Machine-learning estimates, not calculations

ML-predicted HSE run on monoclinic hafnium(IV) oxide, defect pair of a C atom occupying an O lattice site and a Li atom occupying a Hf lattice site (remark: shallow levels aren't counted) finished: (0/1-) defect level above the top of the valence band = 3.82 eV